Neural-network predictions for possibly hypothetical materials (not first-principles results).

At the ML-r2SCAN+rVV10 level, the cubic barium fluoride (111)/α2-Ti3Al(0001) interface (remark: this method failed a lab check) shows a work of separation of 1.3 J/m².

At the ML-r2SCAN+rVV10 level, the hexagonal BaAg5(0001)/fcc nickel(111) interface, coincidence cell 2 (remark: this method failed a lab check) shows a work of separation of 2.6 J/m².

According to ML-r2SCAN+rVV10, the cubic strontium oxide (100)/cubic carbon(111) interface (remark: this method failed a lab check) has a work of separation of 1.4 J/m².

According to ML-r2SCAN+rVV10, the cubic barium telluride (100)/hexagonal gallium nitride (11-20) interface, coincidence cell 2 (remark: this method failed a lab check) has a work of separation of 0.7 J/m².

According to ML-r2SCAN+rVV10, the cubic Laves phase PrPt2(110)/bct protactinium(110) interface (remark: this method failed a lab check) has a work of separation of 3.5 J/m².

At the ML-r2SCAN+rVV10 level, the cubic MgPd(110)/A15 Nb3Te(110) interface (remark: this method failed a lab check) shows a work of separation of 3.0 J/m².

According to ML-r2SCAN+rVV10, the cubic ruthenium aluminide (100)/tetragonal CdZnTe2(001) [zincblende (100)] interface (remark: this method failed a lab check) has a work of separation of 2.7 J/m².

At the ML-r2SCAN+rVV10 level, the hexagonal magnesium(0001)/cubic aluminum phosphide (100) interface (remark: this method failed a lab check) shows a work of separation of 1.5 J/m².

According to ML-r2SCAN+rVV10, R-3m Bi2Te2S(0001) on P63mc CdSe(10-10) (remark: this method failed a lab check) has a work of separation of 0.3 J/m².

At the ML-r2SCAN+rVV10 level, the cubic HoTl(110)/rhombohedral antimony telluride (0001) interface, coincidence cell 2 (remark: this method failed a lab check) shows a work of separation of 1.1 J/m².

At the ML-r2SCAN+rVV10 level, Fm-3m K2Te(111) on P63/mmc Ru(0001) (remark: this method failed a lab check) shows a work of separation of 1.0 J/m².

According to ML-r2SCAN+rVV10, the CsCl-type SmRh(110)/orthorhombic zinc monoantimonide (010) interface (remark: this method failed a lab check) has a work of separation of 1.9 J/m².

According to ML-r2SCAN+rVV10, the NaCl-type lanthanum bismuthide (100)/orthorhombic tantalum(V) nitride (110) interface (remark: this method failed a lab check) has a work of separation of 1.0 J/m².

According to ML-r2SCAN+rVV10, the cubic calcium(111)/rhombohedral KDyS2(10-14) interface (remark: this method failed a lab check) has a work of separation of 0.7 J/m².

According to ML-r2SCAN+rVV10, the bcc potassium(111)/rhombohedral Y6WO12(10-11) interface (remark: this method failed a lab check) has a work of separation of 0.8 J/m².

According to ML-r2SCAN+rVV10, the ferroelectric orthorhombic zirconia(110)/titanium disilicide (111) [Fddd] interface, coincidence cell 2 (remark: this method failed a lab check) has a work of separation of 1.5 J/m².

According to ML-r2SCAN+rVV10, the hexagonal copper aluminum oxide (10-10)/tetragonal copper indium diselenide (110) interface (remark: this method failed a lab check) has a work of separation of 0.5 J/m².

According to ML-r2SCAN+rVV10, the half-Heusler LiAlSi(100)/cubic V3Ge(110) interface (remark: this method failed a lab check) has a work of separation of 3.9 J/m².

According to ML-r2SCAN+rVV10, I4/mmm SnF4(001) on Pnma Sb2Se3(100) (remark: this method failed a lab check) has a work of separation of 0.2 J/m².

At the ML-r2SCAN+rVV10 level, Im-3m Na(110) on Pmc21 AlGaN2(010) [wurtzite (10-10)] (remark: this method failed a lab check) shows a work of separation of 1.1 J/m².

According to ML-r2SCAN+rVV10, Fm-3m HoTe(100) on I-42d CuGaS2(101) (remark: this method failed a lab check) has a work of separation of 1.0 J/m².

At the ML-r2SCAN+rVV10 level, the hexagonal carbon(0001)/orthorhombic Ag2BaSnSe4(001) interface (remark: this method failed a lab check) shows a work of separation of 0.2 J/m².

According to ML-r2SCAN+rVV10, the tetragonal copper zinc germanium sulfide (110)/rhombohedral LaCuO3(01-12) interface (remark: this method failed a lab check) has a work of separation of 1.7 J/m².

According to ML-r2SCAN+rVV10, I4/mmm Bi2O2Te(101) on P4mm BaTiO3(110) (remark: this method failed a lab check) has a work of separation of 0.7 J/m².

At the ML-r2SCAN+rVV10 level, the cubic zinc gallate (111)/tetragonal AlInAs2(100) [zincblende (110)] interface (remark: this method failed a lab check) shows a work of separation of 1.9 J/m².

At the ML-r2SCAN+rVV10 level, the face-centered cubic silver(111)/monoclinic yttrium tantalate (001) interface (remark: this method failed a lab check) shows a work of separation of 0.6 J/m².

According to ML-r2SCAN+rVV10, F-43m NiMnSb(111) on P3121 BiPO4(10-10) (remark: this method failed a lab check) has a work of separation of 1.2 J/m².

According to ML-r2SCAN+rVV10, the cubic YIr2(111)/cubic boron phosphide (100) interface (remark: this method failed a lab check) has a work of separation of 3.8 J/m².

At the ML-r2SCAN+rVV10 level, the trigonal lanthanum oxide (0001)/L12 CuAu3(110) interface (remark: this method failed a lab check) shows a work of separation of 1.2 J/m².

At the ML-r2SCAN+rVV10 level, the cubic vanadium nitride (100)/cubic calcium fluoride (111) interface, coincidence cell 3 (remark: this method failed a lab check) shows a work of separation of 0.6 J/m².

According to ML-r2SCAN+rVV10, P6/mmm ScB2(10-11) on I41/amd Sn(110) (remark: this method failed a lab check) has a work of separation of 1.9 J/m².

At the ML-r2SCAN+rVV10 level, the cubic germanium telluride (100)/monoclinic Y2MoO6(010) interface (remark: this method failed a lab check) shows a work of separation of 0.6 J/m².